Estimates for ideal, clean interfaces

According to surrogate r²SCAN+rVV10, tugarinovite-type MoO2(010) covered by V(110) (remark: this method has passed no lab check, and failed one on pairs that react) has a work of separation of 4.65 J/m².
According to surrogate r²SCAN+rVV10, the monoclinic Ag2SiS3(10-1)/hexagonal WSe2(0001) interface has a work of separation of 0.26 J/m².
At the surrogate r²SCAN+rVV10 level, the hexagonal WN(10-12)/orthorhombic YGe3(001) interface shows a work of separation of 3.23 J/m².
At the surrogate r²SCAN+rVV10 level, R-3m As(0001) on I4/mmm Bi2O2Se(112) (remark: this method failed a lab check: work of separation) shows a work of separation of 0.44 J/m².
According to surrogate r²SCAN+rVV10, Fm-3m TbN(100) on F-43m AlP(100) has a work of separation of 1.64 J/m².
At the surrogate r²SCAN+rVV10 level, the face-centered cubic Ni(100)/cubic HoTl(100) interface shows a work of separation of 3.69 J/m².
At the surrogate r²SCAN+rVV10 level, the cubic CsPbCl3(100)/orthorhombic SrZnO2(001) interface shows a work of separation of 1.24 J/m².
According to surrogate r²SCAN+rVV10, wolframite-type InTaO4(010) covered by TiAl(101) (remark: this method failed a lab check: a work of adhesion's change between two substrates) has a work of separation of 2.66 J/m².
According to surrogate r²SCAN+rVV10, the rhombohedral RbHoS2(0001)/cubic GaP(111)B interface has a work of separation of 0.53 J/m².
At the surrogate r²SCAN+rVV10 level, P63/mmc MoS2(0001) on Fm-3m Rb2S(110) shows a work of separation of 0.33 J/m².
According to surrogate r²SCAN+rVV10, the cubic TbHg(100)/cubic MgSe(100) interface (remark: this method failed a lab check: work of separation) has a work of separation of 1.26 J/m².
At the surrogate r²SCAN+rVV10 level, the hexagonal Li3As(0001)/hexagonal ZnS(10-10) [4H polytype] interface shows a work of separation of 0.71 J/m².